compound, space group, theory, remark, largest spin moment within a sphere [μB]
triclinic Cr₇P₆O₂₄, "P-1, #2", ML-r2SCAN+U, -, 3.15
cubic Sc₂NiO₄, "Fd-3m, #227", ML-r2SCAN+U, -, 1.69
tetragonal Pd₆VAg, "P4/mmm, #123", ML-r2SCAN meta-GGA, -, 1.46
tetragonal MnMoSiO₆, "P4₂nm, #102", ML-r2SCAN+U, -, 3.40
monoclinic Mn₆ScErGe₇, "Cm, #8", ML-r2SCAN meta-GGA, 4f moments left out, 3.11
tetragonal Hf₄SbCu, "P4/mmm, #123", ML-r2SCAN meta-GGA, -, 0.22
tetragonal Cu₃Sc, "I4/mmm, #139", ML-r2SCAN meta-GGA, -, 0.28
hexagonal Rh₆RuIr₂Ga₁₂La₃, "P-6m2, #187", ML-r2SCAN meta-GGA, -, 0.43
tetragonal AgCo₂Ge, "I4/mmm, #139", ML-r2SCAN meta-GGA, -, 1.65
triclinic V₃CrO₇, "P-1, #2", ML-r2SCAN+U, -, 2.40
W4MoFe, P4/mmm, ML-r2SCAN meta-GGA, -, 2.45
cubic MoNaCs₂F₆, "Fm-3m, #225", ML-r2SCAN+U, -, 1.84
cubic IrSrBa₂O₆, "Fm-3m, #225", ML-r2SCAN meta-GGA, -, 1.19
rhombohedral Mo₆PuSe₈, "R-3, #148", ML-r2SCAN meta-GGA, -, 4.88
rhombohedral VFe₃O₇, "R3m, #160", ML-r2SCAN+U, -, 3.95
V3Mo2Al2, C2/m, ML-r2SCAN meta-GGA, -, 0.74
triclinic Co₂Sb₃O₅I₃, "P-1, #2", ML-r2SCAN+U+rVV10, -, 2.56
monoclinic Cr₂Sc₁₅Tb₂As₃C₁₂, "C2/m, #12", ML-r2SCAN meta-GGA, 4f moments left out, 1.15
tetragonal VAl₂Ti₂Mg, "I4/mmm, #139", ML-r2SCAN meta-GGA, -, 1.44
monoclinic AgCu₂K₇F₁₄, "Pm, #6", ML-r2SCAN+U, -, 1.11
rhombohedral ordered TiMnAs₀.₂₅P₁.₇₅, "R3m, #160", ML-r2SCAN meta-GGA, -, 3.22
orthorhombic NiZrF₅, "Immm, #71", ML-r2SCAN+U, -, 1.72
monoclinic CoMgScO₅, "P2₁/c, #14", ML-r2SCAN+U, -, 1.83
orthorhombic AuPt₂Cu, "Pmmm, #47", ML-r2SCAN meta-GGA, -, 0.30